Estimates, from a fitted model

Columns: ML-estimated band gap [electron volts]; ML-estimated Young's modulus [GPa]
CrAgP1.8Ge0.2S6 1.33 40.2
barium nitride (Ba3N2) 0.82 35.7
barium zirconium iron oxide (BaZr0.94Fe0.06O3) 3.31 233
PbH4Br2O8 3.72 30.3
K2Cu2GeS4 2.51 46.7
PdSr3(SeCl2)2 1.72 49.7
barium cadmium selenide (Ba0.7Cd0.3Se) 2.64 53
NaZr2PS10 2.28 36.0